* orthorhombic CeAlCo<sub>4</sub>Ir<sub>7</sub> (Amm2): ML-r²SCAN estimated energy gap 0.0 eV
* Rh<sub>2</sub>Sb contact on InP(001): ML-r²SCAN with HSE06 band edges (remark: this method failed a lab check) φ<sub>Bn</sub> 0.4 eV
* Pm-3m NiAl(111) on P-3m1 AgScSe2(10-10): ML-r²SCAN+rVV10 with HSE06 band edges (remark: this method failed a lab check) φ<sub>Bn</sub> 0.7 eV
* orthorhombic Y<sub>3</sub>CoSn<sub>2</sub> (Pnma), Sn_Y + Y_Sn antisite pair, charge: 0: ML-r²SCAN formation energy of a close antisite pair 3.3 eV
* tetragonal LaRh<sub>2</sub>Ga<sub>2</sub> (I4/mmm): ML-r²SCAN estimated energy gap 0.0 eV
* Pm-3m ErMg(100) on P63/m PrBr3(10-10): ML-r²SCAN+rVV10 with HSE06 band edges (remark: this method failed a lab check; 4f levels left out) φ<sub>Bn</sub> 0.5 eV
* film of cubic InP(110) on cubic GeTe(110), fit 2: ML-r²SCAN+rVV10 (remark: this method failed a lab check) separation work 0.8 J/m^2
* YNb2VNiRh11 (R-3m), (0001) surface: ML-GGA-PBEsol vacuum work function 4.2 eV
* orthorhombic KNaCoCuNi<sub>4</sub>O<sub>12</sub> (Pnma): ML-r²SCAN+U (remark: without LO-TO splitting) highest Γ-point phonon frequency 726 cm⁻¹
* orthorhombic Nb<sub>2</sub>Al<sub>3</sub> (Cmcm), interstitial Al diffusion, path: the easiest: ML-r²SCAN on a learned potential's paths migration energy barrier 0.7 eV
* CdZnIn4Se4S4 (F-43m), neutral Zn vacancy, Zn-rich: ML-r²SCAN E<sub>f</sub> 3.7 eV
* bilayer GaFeTe: ML-r²SCAN+rVV10 (remark: this method failed a lab check) interfacial work of separation 0.34 J/m^2
* RaPdF6 (R-3m), (0001) surface, from the bulk band edges: ML-r²SCAN ionisation energy 8.8 eV
* monoclinic Ca<sub>2</sub>S<sub>3</sub> (P2/m): ML-r²SCAN+rVV10 mean linear CTE at 300 K 15 ppm/K
* (12-38) γ-tricalcium orthophosphate surface: ML-r²SCAN specific surface energy 0.8 J/m^2
* amorphous Pb-doped TeO<sub>2</sub> (13 cation % Pb): ML-r²SCAN with HSE06's shift (remark: a learned potential made the glass; this method failed a lab check) estimated Tauc gap 3.6 eV
* β-AlIn<sub>0.25</sub>Ga<sub>0.75</sub>O<sub>3</sub>–β-Al<sub>0.5</sub>In<sub>0.25</sub>Ga<sub>1.25</sub>O<sub>3</sub> heterointerface on β-Al<sub>0.25</sub>Ga<sub>1.75</sub>O<sub>3</sub>(001): an ML model of a dielectric-dependent hybrid + spin-orbit coupling (remark: this method failed a lab check) E<sub>c</sub>(second layer) - E<sub>c</sub>(first layer) -0.4 eV
* film of monoclinic Nb<sub>2</sub>Se<sub>3</sub>(10-1) on TiO<sub>2</sub>(110) (P4<sub>2</sub>/mnm): ML-r²SCAN+rVV10 (remark: this method failed a lab check) separation work 0.4 J/m^2
* Hf<sub>3</sub>Rh<sub>5</sub> contact on ZnO(0001): ML-r²SCAN with HSE06 band edges (remark: this method failed a lab check) φ<sub>Bn</sub> -0.7 eV
* Pm-3m VTc(110) on P-3m1 CaO2H2(0001), fit 2: ML-r²SCAN+rVV10 (remark: this method failed a lab check) separation work 0.7 J/m^2
* (1 0 0) monoclinic Zn<sub>2</sub>Si<sub>5</sub>O<sub>12</sub> surface (P2<sub>1</sub>): ML-RPBE ΔE_H (RPBE) 0.3 eV
* RbLi3HfMgSiSe7 (#1): ML-r²SCAN+rVV10 formation energy per atom -1.3 eV/atom
* rhombohedral CdInPSe (R3m), Ni dopant on an In site (Ni<sub>In</sub>): ML-r²SCAN+rVV10 with HSE06 band edges (remark: further charges may be stable) (0/−1) CTL above the VBM 0.7 eV
* (0 1 0) monoclinic Y<sub>8</sub>Nb<sub>9</sub>Tl<sub>4</sub>Ag<sub>3</sub>O<sub>42</sub> surface (P2<sub>1</sub>/c): ML-r²SCAN specific surface energy 1.0 J/m^2
* monoclinic Rb<sub>6</sub>AgBi<sub>4</sub>S<sub>6</sub>O<sub>18</sub>F<sub>9</sub> (Cm), interstitial F diffusion, ion charge: -1, path: the easiest: ML-HSE06 on a learned potential's paths migration energy barrier 0.3 eV
* (02-27) rhombohedral Ti<sub>5</sub>Nb<sub>4</sub>MoC<sub>8</sub> surface (R-3m): ML-r²SCAN vacuum work function 3.8 eV
* orthorhombic Sr<sub>2</sub>PoSe<sub>3</sub>S<sub>8</sub> (Cmce): ML-r²SCAN+rVV10 electron effective mass 0.6 mₑ
* tetragonal MgAl<sub>2</sub>GeN<sub>4</sub> (I-42m), Fe interstitial (Fe<sub>i</sub>): an ML model of the study of a defect (r²SCAN, against HSE06's band edges) (remark: further charges may be stable) ΔE<sub>f</sub> of the defect at midgap under optimal growth conditions for its formation 5.3 eV
* orthorhombic RaGdAgTe<sub>3</sub> (Cmcm): ML-r²SCAN+rVV10 estimated energy gap 1.2 eV
* rhombohedral Rh<sub>2</sub>CuSn<sub>4</sub> (R-3m): ML-r²SCAN ħω_p 5.8 eV
* tetragonal Ba<sub>2</sub>ZnN<sub>2</sub> (I4/mmm), Ba vacancy (V<sub>Ba</sub>), at the defect's most favorable μ limit: ML-r²SCAN with HSE06 band edges (remark: further charges may be stable) defect formation energy at mid-gap 3.6 eV
* cubic Cu<sub>3</sub>AlTe<sub>4</sub> (P-43m): ML-r²SCAN formation energy per atom -0.2 eV/atom